ML estimates for possibly hypothetical materials:

crystal; functional; remark; electron injection barrier [eV]
BiOCl monolayer on a WSi2(110) electrode; ML-r²SCAN+rVV10 with HSE06 band edges; this method failed a lab check; -0.42
GaS monolayer on a VN(100) electrode; ML-r²SCAN+rVV10 with HSE06 band edges; this method failed a lab check; 0.40
TiS3 monolayer on a NbN(100) electrode; ML-r²SCAN+rVV10 with HSE06 band edges; this method failed a lab check; 0.08
monolayer GaS on HfN(100); ML-r²SCAN+rVV10 with HSE06 band edges; this method failed a lab check; 0.57
PtSe2 monolayer on an Ag(100) electrode; ML-r²SCAN+rVV10 with HSE06 band edges; this method failed a lab check; 0.75
PtTe2 monolayer on a Rh(111) electrode; ML-r²SCAN+rVV10 with HSE06 band edges; this method failed a lab check; 1.06
PtTe2 monolayer on a ZrTe2 electrode; ML-r²SCAN+rVV10 with HSE06 band edges; this method failed a lab check; 0.88
MoTe2 monolayer on a TaSe2 electrode; ML-r²SCAN+rVV10 with HSE06 band edges; this method failed a lab check; 1.37
monolayer GaS on Ag(110); ML-r²SCAN+rVV10 with HSE06 band edges; this method failed a lab check; 0.39
MoSe2 monolayer on a TaSe2 electrode; ML-r²SCAN+rVV10 with HSE06 band edges; this method failed a lab check; 1.58
InSe monolayer on a TiC(100) electrode; ML-r²SCAN+rVV10 with HSE06 band edges; this method failed a lab check; 0.49
MoTe2 monolayer on an In(001) electrode; ML-r²SCAN+rVV10 with HSE06 band edges; this method failed a lab check; 0.46
ZrSe2 monolayer on a TaN(110) electrode; ML-r²SCAN+rVV10 with HSE06 band edges; this method failed a lab check; 0.25
GeS monolayer on a RuO2(110) electrode; ML-r²SCAN+rVV10 with HSE06 band edges; this method failed a lab check; 1.50
phosphorene monolayer on an As(01-12) electrode; ML-r²SCAN+rVV10 with HSE06 band edges; this method failed a lab check; 0.61
GaTe monolayer on a W(111) electrode; ML-r²SCAN+rVV10 with HSE06 band edges; this method failed a lab check; 1.11
α-In2Se3 monolayer (octahedral In down) on a Bi(0001) electrode; ML-r²SCAN+rVV10 with HSE06 band edges; this method failed a lab check; -0.43
Bi2Se3 monolayer on a NiSi2(110) electrode; ML-r²SCAN+rVV10 with HSE06 band edges; this method failed a lab check; -0.69
WSe2 monolayer on a VSe2 electrode; ML-r²SCAN+rVV10 with HSE06 band edges; this method failed a lab check; 1.56
GeS monolayer on a NiTe2 electrode; ML-r²SCAN+rVV10 with HSE06 band edges; this method failed a lab check; 1.35
ZrS3 monolayer on a ZrC(100) electrode; ML-r²SCAN+rVV10 with HSE06 band edges; this method failed a lab check; 0.02
monolayer MoS2 on TaC(100); ML-r²SCAN+rVV10 with HSE06 band edges; this method failed a lab check; 0.20
Bi2Se3 monolayer on a Ca2N electrode; ML-r²SCAN+rVV10 with HSE06 band edges; this method failed a lab check; -0.71
α-In2Se3 monolayer (tetrahedral In down) on a HfTe2 electrode; ML-r²SCAN+rVV10 with HSE06 band edges; this method failed a lab check; 0.91
α-In2Se3 monolayer (tetrahedral In down) on a NbSe2 electrode; ML-r²SCAN+rVV10 with HSE06 band edges; this method failed a lab check; 1.34
Bi2Se3 monolayer on a Td-WTe2 electrode; ML-r²SCAN+rVV10 with HSE06 band edges; this method failed a lab check; -0.51
GaTe monolayer on a Pb(100) electrode; ML-r²SCAN+rVV10 with HSE06 band edges; this method failed a lab check; 0.49
BiOBr monolayer on a Ti(10-11) electrode; ML-r²SCAN+rVV10 with HSE06 band edges; this method failed a lab check; -0.46
MoSSe monolayer (Se side down) on a HfTe2 electrode; ML-r²SCAN+rVV10 with HSE06 band edges; this method failed a lab check; 1.21
monolayer WS2 on HfTe2; ML-r²SCAN+rVV10 with HSE06 band edges; this method failed a lab check; 1.06
α-In2Se3 monolayer (tetrahedral In down) on an Au(100) electrode; ML-r²SCAN+rVV10 with HSE06 band edges; this method failed a lab check; 0.42
SnSe monolayer on a Pt3Sn(111) electrode; ML-r²SCAN+rVV10 with HSE06 band edges; this method failed a lab check; 0.91